formula, symmetry, case, method, remark, VBM depth below vacuum [eV]
CsBaPO4, Pnma, "(100) surface, from the bulk band edges", ML-HSE06, -, 5.58
calcium ferrite (CaFe₂O₄), #63, "(131) slab, from the bulk band edges", ML-r2SCAN+U, -, 5.02
Cr1 O8 S2 Sr1, #148, "(101̄1) slab, from the bulk band edges", ML-r2SCAN+U, -, 5.64
Gd1 Ho1 Li1 Se4 Tl1, #166, "(101̄7) slab, from the bulk band edges", ML-HSE06, 4f levels left out, 4.87
F6 Pt1 Zn1, #148, "(0001) slab, from the bulk band edges", ML-HSE06, -, 10.99
N4 Sr4 Ti1, #2, "(011̄) slab, from the bulk band edges", ML-r2SCAN, -, 1.91
Ruddlesden–Popper NaLaTiO₄, -, "(100) slab, from the bulk band edges", ML-HSE06, -, 5.77
Pd3 S8 Ta2, #8, "(110) slab, from the bulk band edges", ML-HSE06, -, 6.03
ordered Ba₀.₇₅Sr₀.₂₅O, #65, "(111) slab, from the bulk band edges", ML-HSE06, -, 3.69
Ca3 Hf2 O8 Sn1, #1, "(021̄) slab, from the bulk band edges", ML-r2SCAN, -, 4.29
BaCa7Sc4Nb4O24, P-1, "(010) surface, from the bulk band edges", ML-HSE06, -, 6.89
Ge1 In2 S4, #62, "(301) slab, from the bulk band edges", ML-HSE06, -, 6.08